# A fitted model's guesses for possibly hypothetical materials

Calculations on KNbO3(010) on top of Al4CO4(010) with ML-r2SCAN+rVV10 yield an interfacial dipole of -1.18 eV.
With ML-r²SCAN, we obtain for La12Sc4In9Pb6 [Ama2] an optical dielectric constant (imaginary part, 633 nm) of 20.7.
Calculations on MgSi2Bi2O8 [P-3] with ML-r²SCAN yield a net magnetization of 0.000 μB per atom.
Calculations on P-3m1 Sb2Te(0001) on P63/mmc Al5C3N(0001) with ML-r2SCAN+rVV10 with HSE06 band edges (remark: this method failed a lab check) yield a hole Schottky barrier of 0.80 eV.